Calculated results with some random noise added

* c-BN, (S_N + H_i) complex: approximate HSE06 (remark: S_N–H_i(+2) is lower with its parts further apart) (0/2+) CTL above the VBM 2.96 eV
* monoclinic HfO2 (P21/c), In on Hf's site next to Sr on Hf's site: approximate HSE06 (remark: the host may rearrange around In_Hf–Sr_Hf(0); the host may rearrange around Sr_Hf(+1)) binding energy Eb (positive if bound) for (In_Hf–Sr_Hf)× from In_Hf′ + Sr_Hf• 0.53 eV